Calculated results with some random noise added

compound & case & method & remark & transition level above valence band (+2/0) [eV] \\
\hline
ZB indium phosphide & S-for-P substitution next to an O-for-P substitution (S_P–O_P) & approximate HSE06 hybrid DFT & the host may rearrange around O_P–S_P(0) & 1.33 \\